# Neural-network predictions for materials that may not exist (not simulated directly)

Within ML-r2SCAN meta-GGA, ZrTi2Ga (I4/mmm) is found to have an interband ε2 (1.25 eV) of 34.8.
Within ML-r2SCAN meta-GGA, tetragonal In<sub>7</sub>Sn<sub>3</sub>N<sub>2</sub> (indium tin nitride) (#139) is found to have an interband ε2 (1.25 eV) of 46.4.
Within ML-r2SCAN meta-GGA, Zn6Cu2Ag9Pd14Au (P-6m2) is found to have an interband ε2 (1.25 eV) of 18.6.
Y2Rh2Si3 (Cmcm) was studied in ML-r2SCAN meta-GGA, where its interband ε2 (1.25 eV) equals 22.7.
tetragonal Au<sub>2</sub>GeAl (#123) was studied in ML-r2SCAN meta-GGA, where its interband ε2 (1.25 eV) equals 37.4.
cubic intermetallic InNi<sub>4</sub>Ag (#216) was studied in ML-r2SCAN meta-GGA, where its interband ε2 (1.25 eV) equals 30.2.
Within ML-r2SCAN meta-GGA, monoclinic intermetallic YAu<sub>2</sub>Ga<sub>2</sub> (#12) is found to have an interband ε2 (1.25 eV) of 25.9.
Within ML-r2SCAN meta-GGA, tetragonal Sc<sub>6</sub>As<sub>2</sub>SbSe<sub>3</sub> (#139) is found to have an interband ε2 (1.25 eV) of 4.30.
monoclinic Y<sub>6</sub>SiTe<sub>3</sub>Se<sub>2</sub> (#12) was studied in ML-r2SCAN+rVV10, where its interband ε2 (1.25 eV) equals 5.64.
Within ML-r2SCAN meta-GGA, orthorhombic Ba<sub>2</sub>RhMg<sub>3</sub>Ge<sub>4</sub> (barium rhodium magnesium germanide) (#61) is found to have an interband ε2 (1.25 eV) of 16.2.
Within ML-r2SCAN meta-GGA, orthorhombic ZnAgP<sub>6</sub> (zinc silver phosphide) (#59) is found to have an interband ε2 (1.25 eV) of 4.52.
CLaCu (P21/m) was studied in ML-r2SCAN meta-GGA, where its interband ε2 (1.25 eV) equals 18.6.
orthorhombic intermetallic ScZr<sub>4</sub> (#74) was studied in ML-r2SCAN meta-GGA, where its interband ε2 (1.25 eV) equals 33.5.
NbPdIrPt (Pmmm) was studied in ML-r2SCAN meta-GGA, where its interband ε2 (1.25 eV) equals 39.6.
Within ML-r2SCAN meta-GGA, La2PdPt3Al4 (P-4m2) is found to have an interband ε2 (1.25 eV) of 24.7.
tetragonal Pd<sub>7</sub>Ni<sub>8</sub>Sc<sub>2</sub>Th<sub>14</sub>La (#123) was studied in ML-r2SCAN meta-GGA, where its interband ε2 (1.25 eV) equals 37.6.